Note: every value here is a machine-learned estimate of the named method's result; none was calculated or measured. Some random noise has been added.

The surrogate HSE06 value of the binding energy (energy released when two neutral defects form a neutral pair) for monolayer WSe2 with Nb at a site normally held by W sitting right next to substitutional Ti on the W site is about 0.96 eV.
The binding energy that surrogate HSE06 assigns to substitutional Au on the Be site and Pd substituting for Be on neighbouring sites in BeO (remark: all defects neutral) is 6.7 eV.
[surrogate HSE06] The pair dissociation energy (energy needed to split the neutral pair into isolated neutral defects) for Mn occupying one W site in the first coordination shell of one C atom adsorbed on the sheet in monolayer WS2 is 1.1 eV.
This section concerns the first-neighbour pair formed by H substituting for F and one B atom in an interstitial position in CaF2 (Fm-3m), whose pair binding strength (energy by which the neutral pair lies below its separate neutral constituents) in surrogate HSE06 is 3.84 eV.
